PtZn on Si(100), with segregated Ga was studied in ML-r2SCAN, where its interface energy equals 0.31 J/m².